Machine-learning estimates, not calculations

| Compound | Functional | Remark | Work of separation (WoS) [J/m²] |
|---|---|---|---|
| P4/mmm NbIr(101) on Pmmn Ag3Sn(021) | ML-predicted r2SCAN+rVV10 | - | 2.87 |
| P4/mmm TiAl(001) on P63/mmc Ta3AlC2(0001) | ML-predicted r2SCAN+rVV10 | - | 5.33 |
| P63/mmc Ta2GaC(0001) on Fm-3m Rb2S(110) | ML-predicted r2SCAN+rVV10 | this method failed a lab check: work of separation | 1.24 |
| cubic TaN(100) on rhombohedral La$_{2}$GeI$_{2}$(0001) | ML-predicted r2SCAN+rVV10 | this method failed a lab check: work of separation | 0.54 |
| Fm-3m CoSi2(110) on Pbam Ru5Si3(100) | ML-predicted r2SCAN+rVV10 | - | 4.19 |
| tetragonal Ba$_{2}$Nb$_{5}$O$_{9}$(001) on orthorhombic ScGe(111) | ML-predicted r2SCAN+rVV10 | - | 1.54 |
| Pm-3m BaZrO3(110) on Fd-3m Mg2GeO4(110) | ML-predicted r2SCAN+rVV10 | - | 3.18 |
| bcc Nb(100) on cubic LaZn(110) | ML-predicted r2SCAN+rVV10 | - | 2.78 |
| orthorhombic V$_{3}$B$_{4}$(110) on tetragonal Bi$_{2}$O$_{2}$Te(103) | ML-predicted r2SCAN+rVV10 | this method failed a lab check: work of separation | 1.9 |
| tetragonal ZnF$_{2}$(100) on orthorhombic KO(110) | ML-predicted r2SCAN+rVV10 | - | 1.22 |
| cubic BaNbO$_{3}$(100) on cubic SrTl(111) | ML-predicted r2SCAN+rVV10 | - | 1.64 |
| C15 LuIr$_{2}$(110) on hexagonal Ti$_{2}$InN(0001) | ML-predicted r2SCAN+rVV10 | - | 5.15 |
| anti-ThCr2Si2-type Gd$_{2}$BiO$_{2}$(001) on trigonal SiTe$_{2}$(0001) | ML-predicted r2SCAN+rVV10 | - | 2.35 |
| Fd-3m Pd13Te3(100) on P4/nmm BaHBr(001) | ML-predicted r2SCAN+rVV10 | this method failed a lab check: work of separation | 0.7 |
| cubic SrTl(111) on hexagonal TaSi$_{2}$(0001) | ML-predicted r2SCAN+rVV10 | - | 1.92 |
| Pm-3m MgAg(110) on Pnma Fe3C(110) | ML-predicted r2SCAN+rVV10 | - | 2.31 |
| tetragonal TiAl$_{3}$(001) on cubic K$_{2}$Pt(111) | ML-predicted r2SCAN+rVV10 | this method failed a lab check: work of separation | 0.59 |
| Cmcm TiSi2(021) on R-3m SrCN2(11-20) | ML-predicted r2SCAN+rVV10 | this method failed a lab check: work of separation | 0.94 |
| rhombohedral Ti$_{2}$O$_{3}$(0001) on monoclinic NbAs$_{2}$(10$\bar{1}$) | ML-predicted r2SCAN+rVV10 | - | 1.91 |
| tetragonal NiF$_{2}$(100) on orthorhombic KO(010) | ML-predicted r2SCAN+rVV10 | - | 0.48 |
| Pm-3m RuAl(111) on P-31m Ta2N(10-10) | ML-predicted r2SCAN+rVV10 | - | 5.27 |
| orthorhombic Cr$_{3}$C$_{2}$(101) on hexagonal V$_{2}$AlC(10$\bar{1}$0) | ML-predicted r2SCAN+rVV10 | - | 4.81 |
| P63/mmc Zn(10-10) on Fd-3m NdPt2(111) | ML-predicted r2SCAN+rVV10 | - | 2.86 |
| cubic SrTl(110) on cubic RuGe(110) | ML-predicted r2SCAN+rVV10 | this method failed a lab check: work of separation | 1.98 |